- LuFePt2Ge in P4mm: ML-PBEsol formation energy per atom -0.64 eV atom⁻¹
- Sr3RuO5 in P4/nbm: ML-r2SCAN predicted bandgap energy 0.00 eV
- Ga37.4Sr3.3O59.3 glass: an ML model of a learned potential mass density ρm 4.25 g/cm^3
- La23.9Ti8.4Sr7.6O60.2 glass: ML-r2SCAN (remark: a learned potential made the glass) low-frequency dielectric constant 22.2
- Cs2UO2Se2 in C2/m: ML-r2SCAN ε∞ 4.32
- tin-germanium-tellurium glass (13 at.% Sn, 18 at.% Ge and 69 at.% Te): ML-r2SCAN with HSE06's shift (remark: a learned potential made the glass; this method failed a lab check) predicted optical band gap Eg from the Tauc plot 0.34 eV
- film of Pb3Co on HfSiO4: ML-r2SCAN (remark: a learned potential made the glass) unrelaxed interfacial separation energy per unit area 0.16 J m-2
- TaPtTe3 in P3, neutral vacancy on the Pt sublattice, Pt-rich regime: ML-r2SCAN defect formation enthalpy ΔHf 1.33 eV
- InGaAs (In fraction 0.8125)/GaP interface on a (001) AlAs substrate: ML-HSE06 + SOC (remark: this method failed a lab check) ΔEc (second layer relative to the first layer) 0.59 eV
- Sb3PSe6 in P21/m, (11-1) surface, from the bulk band edges: ML-r2SCAN+rVV10 IP 4.92 eV
- Na38.1Al17.1O44.8 glass: ML-r2SCAN with HSE06's shift (remark: a learned potential made the glass; this method failed a lab check) predicted optical band gap Eg from the Tauc plot 3.96 eV
- Ta(Ti) alloy at 700 K: ML-r2SCAN free energy change per solute atom on segregation from the bulk to grain boundaries -0.40 eV